Machine-learning estimates, not calculations

## V3Sn (111)/AlB2-type YSi2 (11-20)
estimated r²SCAN+rVV10 results
work of separation: 3.4 J/m²

## PtSn (10-10)/Hf2Si (101)
estimated r²SCAN+rVV10 results
work of separation: 2.8 J/m²

## Os(0001) on Ta-ended TaB2(0001) (aluminium diboride structure)
estimated r²SCAN+rVV10 results
remark: this method has passed no lab check, and failed one on pairs that react
work of separation: 6.1 J/m²

## YGa2 (0001)/CuAu (110)
estimated r²SCAN+rVV10 results
work of separation: 3.1 J/m²

## PbSb2O6 (11-20)/SrCaSn (100)
estimated r²SCAN+rVV10 results
work of separation: 2.3 J/m²

## Rh (111) coating on anti-CdI2-type Nb2C (01−11)
estimated r²SCAN+rVV10 results
remark: this method has passed no lab check, and failed one on pairs that react
work of separation: 4.8 J/m²

## Ag (100)/NbSi2 (0001)
estimated r²SCAN+rVV10 results
work of separation: 2.3 J/m²

## Pd(001) on ThO2(110) (fluorite structure)
estimated r²SCAN+rVV10 results
remark: this method failed a lab check: a work of adhesion's change between two substrates
work of separation: 1.5 J/m²